ML-r²SCAN+rVV10 gives a-Zn<sub>26</sub>Sb<sub>34</sub>S<sub>40</sub> (remark: a learned potential made the glass) a formation energy E<sub>f</sub> of -0.35 eV/atom.

ML-r²SCAN+rVV10 with HSE06 band edges predicts that SnWO<sub>4</sub> (010) (Pnna) with a Co<sub>2</sub>MnSi (111) (Fm-3m) overlayer (remark: this method failed a lab check) has a barrier height Φ<sub>Bn</sub> of 0.12 eV.

ML-HSE06 gives orthorhombic CsAgNpS<sub>3</sub> (space group Cmcm) an optical dielectric constant of 5.41.

ML-r²SCAN+U predicts that orthorhombic CsMnFeF<sub>6</sub> (space group Imma) has a bulk modulus of 57 GPa.

ML-HSE06 predicts that a-Ge<sub>25</sub>Si<sub>10</sub>Sb<sub>13</sub>Te<sub>44</sub>S<sub>8</sub> (remark: a learned potential made the glass) has an estimated E<sub>g</sub> (without band tails) of 1.45 eV.

ML-r²SCAN on a learned potential's paths predicts that Si diffusion via vacancies in orthorhombic LaNiSi<sub>3</sub> (space group Cmmm) (path: the easiest) has a migration barrier of 0.99 eV.

ML-r²SCAN with HSE06's shift predicts that amorphous 57.5Al<sub>2</sub>O<sub>3</sub>·33.3SiO<sub>2</sub>·9.2Bi<sub>2</sub>O<sub>3</sub> (remark: a learned potential made the glass; this method failed a lab check) has an estimated Tauc band gap of 4.82 eV.

ML-r²SCAN+rVV10 with HSE06 band edges gives Cmcm ScGe2(010) on I41/a AgTcO4(001) (remark: this method failed a lab check) a barrier height Φ<sub>Bn</sub> of 0.10 eV.

ML-r²SCAN gives orthorhombic Na<sub>5</sub>LiAl<sub>2</sub>F<sub>12</sub> (space group Pbam) a rigidity modulus of 31.6 GPa.

ML-r²SCAN+rVV10 with HSE06 band edges gives a Sn dopant on an In site in hexagonal InP (space group P6<sub>3</sub>mc) (remark: further charges may be stable) a donor level (0/+) above E<sub>v</sub> of 1.45 eV.

ML-r²SCAN+rVV10 predicts that amorphous Sc51Al28B21 oxide (remark: a learned potential made the glass) has a formation energy E<sub>f</sub> of -3.39 eV/atom.

ML-r²SCAN predicts that La9Fe3Ag6Pd21Rh (space group I-4m2) has a formation energy from the elements of -0.58 eV/atom.

ML-r²SCAN+rVV10 gives LiCl (100) (Fm-3m)/BeO (10-10) (P6<sub>3</sub>mc) (remark: this method failed a lab check) a work of separation of 0.44 J m⁻².

ML-r²SCAN+rVV10 predicts that a dilute Zr solute in Bi (space group R-3m) has an enthalpy of solution from the pure element of 0.82 eV.

ML-HSE06 predicts that tetragonal SnV<sub>4</sub>O<sub>12</sub> (space group P4<sub>2</sub>/mmc) has an estimated electronic band gap of 3.43 eV.

ML-r²SCAN predicts that orthorhombic PmMn<sub>2</sub>GeN (010) (space group Pca2<sub>1</sub>) has a γ<sub>surf</sub> of 1.48 J m⁻².

ML-r²SCAN predicts that the neutral Ga vacancy in orthorhombic Y<sub>3</sub>RhGa<sub>3</sub> (space group Cmcm) (under gallium-rich conditions) has an E<sub>form</sub> of 2.00 eV.

ML-r²SCAN predicts that the (10-1) surface of K4CuSi2O7 (space group P-1) (from the bulk band edges) has an IP of 3.43 eV.

ML-r²SCAN gives amorphous 89WO<sub>3</sub>·11SrO (remark: a learned potential made the glass) an ε<sub>s</sub> of 11.1.

ML-r²SCAN gives PtBi on ZnS(001) a γ<sub>int</sub> of 0.85 J m⁻².

ML-r²SCAN+rVV10 with HSE06 band edges gives Sn (100)/X2 oxyorthosilicate-type Y<sub>2</sub>SiO<sub>5</sub> (−111) a barrier height Φ<sub>Bn</sub> of 2.92 eV.

ML-r²SCAN gives a neutral vacancy on the Tm sublattice (V_Tm) in Pd5TmAs (space group P4/mmm, no. 123) (in the thulium-rich limit) an E<sub>form</sub> of 4.84 eV.

ML-r²SCAN+rVV10 with HSE06 band edges gives SrO<sub>2</sub> (001) (I4/mmm) with a Lu<sub>2</sub>O<sub>3</sub> (100) (Ia-3) overlayer a valence-band edge of the film above that of the substrate of -0.31 eV.

ML-r²SCAN predicts that monoclinic Au<sub>2</sub>VSb (510) (space group C2/m) has a vacuum work function of 4.59 eV.